crystal & theory & remark & unrelaxed work of separation [J/m²] \\
\hline
Ag3V on amorphous HfO2 & ML-r²SCAN & a learned potential made the glass & 0.90 \\
BiCa on amorphous HfO2 & ML-r²SCAN & a learned potential made the glass & 2.01 \\
Ta3Si on amorphous ZrO2 & ML-r²SCAN & a learned potential made the glass & 2.90 \\
crystalline AlTiN$_{2}$/a-ZrO$_{2}$ interface & ML-r²SCAN & a learned potential made the glass & 2.41 \\
crystalline Mo$_{3}$ZrC$_{4}$/a-HfO$_{2}$ interface, with 2 interfacial O atoms per nm² & ML-r²SCAN & a learned potential made the glass & 3.10 \\
crystalline Al3Ta on amorphous Al2O3 with 7 O/nm² between them & ML-r²SCAN & a learned potential made the glass & 2.01 \\
Rh3Hf on amorphous SiO2 & ML-r²SCAN & a learned potential made the glass & 1.12 \\
MgNb/a-HfO$_{2}$ interface, with 2 interfacial O atoms per nm² & ML-r²SCAN & a learned potential made the glass & 2.69 \\
crystalline Hf3Pd on amorphous Al2O3 & ML-r²SCAN & a learned potential made the glass & 3.95 \\
Ba$_{3}$Au/a-HfO$_{2}$ interface & ML-r²SCAN & a learned potential made the glass & 2.20 \\
largely disordered TaY/a-SiO$_{2}$ interface & ML-r²SCAN & a learned potential made the glass & 3.76 \\
Y$_{3}$Ca/a-Al$_{2}$O$_{3}$ interface & ML-r²SCAN & a learned potential made the glass & 3.59 \\